Estimated by a model fitted to DFT

Q: What does estimated r²SCAN+rVV10 give for I-42d CuBS2(101) on I-43d Bi4Si3O12(110)?
A: The separation work is 0.88 J m-2.

Q: What does estimated r²SCAN+rVV10 give for Fd-3m YRh2(100) on F-43m BN(100) (remark: this method failed a lab check: work of separation)?
A: The separation work is 3.32 J m-2.

Task: estimate the estimated r²SCAN+rVV10 result for Nb3B2(100) grown on VN(100).
Answer: separation work 3.31 J m-2

Task: estimate the estimated r²SCAN+rVV10 result for cubic CdSe(100) grown on KPrS2(10-14).
Answer: separation work 0.64 J m-2